{"formula": "AlGeTe3", "sg": "Cmc2_1, #36", "xc": "ML-r2SCAN+rVV10", "formation energy [eV per atom]": -0.25}
{"formula": "Sr3Be2Ni19Ge12Bi3", "sg": "Cm", "xc": "ML-DFT (r2SCAN)", "shear modulus μ [GPa]": 40.1}
{"formula": "zirconium(0001) in contact with yttrium phosphate (100)", "xc": "ML-r2SCAN+rVV10 with HSE06 band edges", "n-type barrier height [eV]": 2.86}
{"formula": "Cu2F6Ni", "sg": "C2/m, #12", "case": "at 300 kelvin", "xc": "ML-r2SCAN+U", "monoisotopic lattice thermal conductivity [W/(m·K)]": 4.2}
{"formula": "AlNb3(100) slab", "sg": "Pm-3n, #223", "xc": "ML-r2SCAN+rVV10", "specific surface energy [J/m^2]": 2.48}
{"formula": "AgCuSiTe4Zn", "sg": "I-4, #82", "case": "H in an interstitial position, in the growth limit that most favours this defect", "xc": "ML-r2SCAN+rVV10 with HSE06 band edges", "remark": "further charges may be stable", "ΔHf (EF = E_VBM + Eg/2) [eV]": 1.59}
{"formula": "MgHgZn2Se4", "sg": "I-42m", "case": "Se vacancy, in the growth that favours it most", "xc": "ML-r2SCAN+rVV10 with HSE06 band edges", "remark": "further charges may be stable", "ΔHf (EF = E_VBM + Eg/2) [eV]": 1.95}
{"formula": "V", "sg": "P63/mmc", "case": "dilute Si solute", "xc": "ML-DFT (r2SCAN)", "solution energy relative to the elemental solute [eV]": -1.61}